Values estimated by a neural network for possibly hypothetical materials (not simulated directly):

When Zn$_{28}$WCr$_{7}$Cs$_{24}$ (No. 1) is calculated with ML-HSE, the largest atom-resolved magnetic moment is 3.29 μB.

When Pt$_{2}$MnSc (No. 59) is calculated with ML-r²SCAN, the largest atom-resolved magnetic moment is 4.1 μB.